Machine-learning estimates, not calculations

With ML-r²SCAN+rVV10, we obtain for Fm-3m YH2(110) on I-4 Ni3P(110) an interfacial work of separation of 2.11 J m⁻².
With ML-r²SCAN+rVV10, we obtain for an aluminum (100)/molybdenum (100) junction an interfacial work of separation of 4.69 J m⁻².